Values estimated by a neural network for materials that may not exist (not simulated directly):

Task: estimate the ML-r2SCAN+rVV10 result for LaSnPSe (R3c).
Answer: electron effective mass 0.57 m0

Q: What does ML-r2SCAN meta-GGA give for Hf2Pt9Sb (P4/mmm)?
A: The estimated energy band gap is 0.00 eV.

Task: estimate the ML-r2SCAN with HSE06 band edges result for Pt on O's site in Cd3MoWO9 (C2/c) (in the growth that favours it most) (remark: further charges may be stable).
Answer: formation energy with the Fermi level at midgap 2.11 eV

Task: estimate the ML-r2SCAN+rVV10 with HSE06 band edges result for P63/mmc Sr(10-11) on Pm-3m RbCaF3(100) (remark: this method failed a lab check).
Answer: ΦBn 0.72 eV

Q: What does ML-r2SCAN+rVV10 give for amorphous Ta59Si41 oxide (remark: a learned potential made the glass)?
A: The gravimetric density is 5.37 g cm⁻³.

Task: estimate the ML-r2SCAN meta-GGA result for CeNi2PbSe6 (Cmcm).
Answer: ΔHf -0.78 eV per atom

Q: What does ML-r2SCAN with HSE06's shift give for amorphous Hf0.95Zr0.05OxNy (N/(N+O) = 0.5) (remark: a learned potential made the glass; this method failed a lab check)?
A: The estimated Tauc gap is 3.18 eV.

Q: What does ML-r2SCAN+rVV10 give for amorphous Si68H32 at 2.072 g/cm³ (remark: a learned potential made the glass)?
A: The Young's modulus E is 78 GPa.

Task: estimate the ML-r2SCAN+rVV10 result for YLaNa2Ge2S8 (P-1, no. 2) (300 K).
Answer: isotope-pure lattice thermal conductivity (LTC) 0.73 W/(m·K)

Q: What does ML-r2SCAN+rVV10 give for amorphous P0.51La0.49O2.01 (remark: a learned potential made the glass)?
A: The gravimetric density is 4.64 g cm⁻³.

Task: estimate the ML-r2SCAN+rVV10 result for P42/mnm RuO2(110) on P-43m Cu3TaSe4(110) (remark: this method failed a lab check).
Answer: work per unit area to separate the interface into two free surfaces 0.91 J m⁻²

Q: What does ML-r2SCAN+rVV10 give for P4/mmm CoPt(100) on P-6m2 WC(11-20) (remark: this method failed a lab check)?
A: The work per unit area to separate the interface into two free surfaces is 4.86 J m⁻².

Q: What does ML-r2SCAN meta-GGA give for Tl2Sn2TaO5 (Cmme)?
A: The ΔHf is -1.72 eV per atom.

Q: What does ML-r2SCAN+rVV10 give for monolayer BiOBr on Tl(0001)?
A: The unrelaxed work of separation W_sep is 0.34 J m⁻².

Task: estimate the ML-r2SCAN meta-GGA result for Lu5Si3 on GaN(10-10).
Answer: γ_int -0.14 J m⁻²

Task: estimate the ML-HSE06 hybrid DFT result for a zirconium atom occupying an indium lattice site in InMg2SbN4 (Pmn21, no. 31) (remark: further charges may be stable).
Answer: charge-state transition level (0/+1) referenced to the VBM 2.23 eV

Task: estimate the ML-r2SCAN meta-GGA result for ordered Bi2Se1.5S1.5 (Pmc21, no. 26).
Answer: clamped-ion permittivity ε∞ computed with the r2SCAN functional 13.4

Q: What does ML-GGA-PBEsol give for AgPt2Ca8 (Cm, no. 8)?
A: The ρ(300 K) is 35.3 μΩ·cm.

Q: What does ML-HSE06 hybrid DFT give for an antimony self-interstitial in ordered Ga0.5Al0.5Sb (I-42d, no. 122) (remark: further charges may be stable)?
A: The charge-state transition level (-1/0) referenced to the VBM is 0.75 eV.

Q: What does ML-r2SCAN meta-GGA give for Ni4CuCaBa2Ge5 (P-4, no. 81)?
A: The K0 is 73 GPa.

Task: estimate the ML-r2SCAN meta-GGA result for the CrB/InGaAs2(001) interface.
Answer: γ_int 2.13 J m⁻²

Q: What does an ML model of the study of adsorption in HSE06 (starting from r2SCAN's structures) give for the (110) surface of SnHfO4 (I41md, no. 109)?
A: The adsorption energy E_ads of OH calculated with the HSE06 hybrid functional is 1.37 eV.

Task: estimate the ML-r2SCAN meta-GGA result for Ag2GaBO4 (P1).
Answer: electron effective mass 0.43 m0

Q: What does ML-r2SCAN+rVV10 give for amorphous Al0.46Ge0.31B0.23O1.655 (remark: a learned potential made the glass)?
A: The gravimetric density is 3.31 g cm⁻³.

Task: estimate the ML-r2SCAN+D3 result for amorphous As37Ge10Se53 (remark: a learned potential made the glass).
Answer: energy of formation -0.05 eV per atom

Q: What does ML-HSE06 hybrid DFT give for Te on Sb's site in BiSbO4 (C2/c) (remark: further charges may be stable)?
A: The charge-state transition level (-1/0) referenced to the VBM is 3.42 eV.

Task: estimate the ML-r2SCAN+rVV10 result for Se6H8O6 (P21, no. 4).
Answer: effective hole mass 1.97 m0

Task: estimate the ML-r2SCAN+rVV10 result for GaLiGe2Si5As2 (P31m, no. 157).
Answer: ΔHf -0.12 eV per atom

Q: What does ML-r2SCAN with HSE06's shift give for amorphous Hf0.63Ta0.37O2.185 (remark: a learned potential made the glass; this method failed a lab check)?
A: The estimated Tauc gap is 4.90 eV.

Task: estimate the ML-r2SCAN+rVV10 result for CaLi2SbSe4 (Pmn21, no. 31).
Answer: ΔHf -1.14 eV per atom

Q: What does ML-r2SCAN+rVV10 give for the (10-1) surface of GeHgS (P21/m, no. 11)?
A: The ionisation energy is 4.63 eV.

Task: estimate the ML-GGA-PBEsol result for the (110) surface of LaTi6N9 (P-1).
Answer: surface energy σ 1.03 J m⁻²